Neural-network predictions

Crystal	Symmetry	Case	Functional	Remark	Result
NbGa3(101) (I4/mmm) on a WS2(0001) (P63/mmc) substrate	-	-	ML-r2SCAN+rVV10 with HSE06 band edges	this method failed a lab check	n-type SBH 0.58 eV
monolayer SnSe on W(111)	-	-	ML-r2SCAN+rVV10 with HSE06 band edges	this method failed a lab check	n-type SBH 0.72 eV
ML WS2 channel with an In0.7Ti0.3ON0.43 dielectric	-	-	ML-r2SCAN with hybrid band edges	a learned potential made the glass; this method failed a lab check	electron tunneling barrier -0.37 eV
CaY2HfAs4	P2/m	-	ML-r²SCAN	-	bulk modulus K 81 GPa
HfZrN	P3m1	-	ML-r²SCAN	-	shear modulus of elasticity 79 GPa
cesium tetrafluorobromate	#71	-	ML-r²SCAN	without LO-TO splitting	highest Γ-point phonon frequency 537 cm-1
Mg2CdMnS4	I-42m	neutral Mg vacancy, Mg-rich	ML-r²SCAN	-	defect formation enthalpy ΔH_f 5.94 eV
(101)-oriented Ba2Sc2Te5 surface	#62	-	ML-r²SCAN	-	E_vac − E_VBM 4.48 eV
Mg4AgPb3	#123	-	ML-r²SCAN	-	plasma frequency ω_p 7.47 eV
TaAl12	#204	neutral Al vacancy, in the aluminum-rich limit	ML-r²SCAN	-	defect formation enthalpy ΔH_f 1.23 eV
CuPd2IF14	#4	-	ML-r2SCAN+rVV10	-	bulk modulus K 32.1 GPa
Ni2Pd5Rh2	#139	-	ML-r²SCAN	-	bulk modulus K 195 GPa